Surrogate-model predictions

compound	functional	interface separation energy [J/m^2]
Pbcn BiVO4(010) on P42/nmc HfO2(100)	ML-estimated r2SCAN+rVV10	1.3
film of cubic GeTe(100) on tetragonal SnF4(001)	ML-estimated r2SCAN+rVV10	0.4